These calculated values have been blurred a little, so none is exact

monoclinic HfO2 (P21/c), F on O's site next to a vacancy of Hf by approximate HSE06 hybrid DFT (remark: the host may rearrange around F_O–v_Hf(+1); the host may rearrange around v_Hf(0)) => binding energy for (F(O)-V(Hf))[1+] formed from F(O)[1+] + V(Hf)[0] (energy released on pairing) 0.49 eV